# Approximate values from a learned model for possibly hypothetical materials (not calculations)

At the ML-DFT (r2SCAN) level, Ce2MoC3 (Immm, No. 71) shows a modulus of rigidity of 80 GPa.
At the ML-DFT (r2SCAN) level, Sr4Zn7Ni8B (P2/c) shows a modulus of rigidity of 31.0 GPa.
At the ML-DFT (r2SCAN) level, Sr2PdO4 (Pbam, No. 55) shows a modulus of rigidity of 53 GPa.
At the ML-DFT (r2SCAN) level, Mn9Cu2SiGe (P4/mmm, No. 123) shows a modulus of rigidity of 60 GPa.
At the ML-DFT (r2SCAN) level, KRaTiTaO6 (R3m) shows a modulus of rigidity of 68 GPa.
According to ML-DFT (r2SCAN), Cs2MoAsCl2 (Pmmn, No. 59) has a modulus of rigidity of 9.6 GPa.
At the ML-DFT (r2SCAN) level, La2Sc2SnGeO (C2/m, No. 12) shows a modulus of rigidity of 47.2 GPa.
At the ML-DFT (r2SCAN) level, Cs2SrF4 (Pbam, No. 55) shows a modulus of rigidity of 12.0 GPa.
According to ML-DFT (r2SCAN), ZrVCu4 (Pbam, No. 55) has a modulus of rigidity of 59 GPa.
According to ML-DFT (r2SCAN), Si17SnC7 (P-1, No. 2) has a modulus of rigidity of 93 GPa.
At the ML-DFT (PBEsol) level, Sc4SnBiO (Cmcm, No. 63) shows a modulus of rigidity of 40.0 GPa.
At the ML-DFT (PBEsol) level, Sr8Sn14OsPdRh2Au8 (I-4m2, No. 119) shows a modulus of rigidity of 23.4 GPa.
According to ML-DFT (r2SCAN), In2AlO3N (I4mm, No. 107) has a modulus of rigidity of 88 GPa.
At the ML-r2SCAN+rVV10 level, Tl3IrPt3S12 (P213, No. 198) shows a modulus of rigidity of 25.8 GPa.
According to ML-DFT (r2SCAN), Ca3P2S8 (P-3m1) has a modulus of rigidity of 12.9 GPa.
According to ML-DFT (r2SCAN), ScCo2Zn10 (Cmcm, No. 63) has a modulus of rigidity of 50 GPa.
According to ML-DFT (r2SCAN), YAl2FeNi6 (P4/mmm, No. 123) has a modulus of rigidity of 68 GPa.
At the ML-DFT (r2SCAN) level, Nb2Pd8As (Immm, No. 71) shows a modulus of rigidity of 62 GPa.
At the ML-DFT (r2SCAN) level, W2MoTe6 (Cmcm, No. 63) shows a modulus of rigidity of 22.7 GPa.
At the ML-r2SCAN+U level, TiH4TlF3 (Fdd2, No. 43) shows a modulus of rigidity of 10.7 GPa.
According to ML-DFT (r2SCAN), TlHgAlF6 (Imma, No. 74) has a modulus of rigidity of 24.6 GPa.
At the ML-DFT (r2SCAN) level, ScMgRh4Al2 (P4/mmm, No. 123) shows a modulus of rigidity of 97 GPa.
According to ML-DFT (r2SCAN), Eu2YTaSiIr (P3m1, No. 156) has a modulus of rigidity of 30.4 GPa.
At the ML-DFT (r2SCAN) level, PtSb2Sn6 (P-31m, No. 162) shows a modulus of rigidity of 25.6 GPa.
According to ML-r2SCAN+rVV10, Sr4MgBe8C5N2 (Cm, No. 8) has a modulus of rigidity of 74 GPa.
At the ML-DFT (r2SCAN) level, Ba2MgGe3Al4 (P-4m2, No. 115) shows a modulus of rigidity of 31.0 GPa.
According to ML-DFT (r2SCAN), Hf3RhN (Cmcm) has a modulus of rigidity of 93 GPa.
According to ML-DFT (r2SCAN), SiB2O5 (Pbam, No. 55) has a modulus of rigidity of 146 GPa.
According to ML-DFT (r2SCAN), LuPrF6 (P321, No. 150) has a modulus of rigidity of 51 GPa.
According to ML-DFT (r2SCAN), LaAl2In5AgIr4 (P4/nmm) has a modulus of rigidity of 39.1 GPa.
According to ML-DFT (r2SCAN), LiScW2O8 (P-3m1) has a modulus of rigidity of 23.8 GPa.
According to ML-DFT (r2SCAN), SrLa6Cu3Pd4 (P4/mbm, No. 127) has a modulus of rigidity of 15.9 GPa.